crystal & method & remark & result \\
\hline
In$_{0.75}$Al$_{0.25}$As$_{0.875}$Sb$_{0.125}$–Cd$_{x}$Mg$_{1-x}$S (x = 0.25) heterointerface, strained to ZnSe (001) & ML-HSE06+SOC & this method failed a lab check & CBO (Cd$_{0.25}$Mg$_{0.75}$S relative to In$_{0.75}$Al$_{0.25}$As$_{0.875}$Sb$_{0.125}$) 0.47 eV \\
Al$_{x}$Ga$_{1-x}$Sb (x = 0.8125)–Al$_{x}$Ga$_{1-x}$Sb (x = 0.1875) heterointerface, strained to InAs$_{0.8125}$Sb$_{0.1875}$ (001) & ML-HSE06+SOC & this method failed a lab check & CBO (Al$_{0.1875}$Ga$_{0.8125}$Sb relative to Al$_{0.8125}$Ga$_{0.1875}$Sb) -0.39 eV \\
ZnSe$_{1-x}$Te$_{x}$ (x = 0.25)–AlAs$_{1-x}$P$_{x}$ (x = 0.4375) heterointerface, strained to Ge (110) & ML-HSE06+SOC & this method failed a lab check & CBO (AlAs$_{0.5625}$P$_{0.4375}$ relative to ZnSe$_{0.75}$Te$_{0.25}$) -0.07 eV \\
Al$_{x}$Ga$_{1-x}$As (x = 0.1875)–Al$_{x}$Ga$_{1-x}$P (x = 0.8125) heterointerface, strained to AlAs (001) & ML-HSE06+SOC & this method failed a lab check & CBO (Al$_{0.8125}$Ga$_{0.1875}$P relative to Al$_{0.1875}$Ga$_{0.8125}$As) -0.34 eV \\
InSb–InP$_{1-x}$Sb$_{x}$ (x = 0.125) heterointerface, strained to In$_{0.875}$Al$_{0.125}$As (001) & ML-HSE06+SOC & this method failed a lab check & CBO (InP$_{0.875}$Sb$_{0.125}$ relative to InSb) -0.33 eV \\
AlAs$_{0.25}$P$_{0.6875}$Sb$_{0.0625}$–Al$_{0.875}$Ga$_{0.125}$As$_{0.875}$P$_{0.125}$ heterointerface, strained to AlAs$_{0.5}$Sb$_{0.5}$ (001) & ML-HSE06+SOC & this method failed a lab check & CBO (Al$_{0.875}$Ga$_{0.125}$As$_{0.875}$P$_{0.125}$ relative to AlAs$_{0.25}$P$_{0.6875}$Sb$_{0.0625}$) 0.27 eV \\
InAs$_{1-x}$P$_{x}$ (x = 0.875)–In$_{0.5625}$Al$_{0.4375}$As$_{0.25}$P$_{0.75}$ heterointerface, strained to InP (001) & ML-HSE06+SOC & this method failed a lab check & CBO (In$_{0.5625}$Al$_{0.4375}$As$_{0.25}$P$_{0.75}$ relative to InAs$_{0.125}$P$_{0.875}$) 0.52 eV \\
ZnTe/AlAs on MgTe(001) & ML-HSE06+SOC & this method failed a lab check & CBO (AlAs relative to ZnTe) -0.67 eV \\
AlAs0.125Sb0.875/In0.5Al0.5P on GaAs(001) & ML-HSE06+SOC & this method failed a lab check & CBO (In$_{0.5}$Al$_{0.5}$P relative to AlAs$_{0.125}$Sb$_{0.875}$) 0.14 eV \\
In0.1875Al0.0625Ga0.75As/AlP on AlAs(001) & ML-HSE06+SOC & this method failed a lab check & CBO (AlP relative to In$_{0.1875}$Al$_{0.0625}$Ga$_{0.75}$As) -0.18 eV \\
Al$_{x}$Ga$_{1-x}$P (x = 0.8125)–In$_{x}$Al$_{1-x}$P (x = 0.125) heterointerface, strained to GaAs (001) & ML-HSE06+SOC & this method failed a lab check & CBO (In$_{0.125}$Al$_{0.875}$P relative to Al$_{0.8125}$Ga$_{0.1875}$P) 0.03 eV \\
CdTe–Cd$_{x}$Mg$_{1-x}$Te (x = 0.5625) heterointerface, strained to MgTe (001) & ML-HSE06+SOC & this method failed a lab check & CBO (Cd$_{0.5625}$Mg$_{0.4375}$Te relative to CdTe) 0.40 eV \\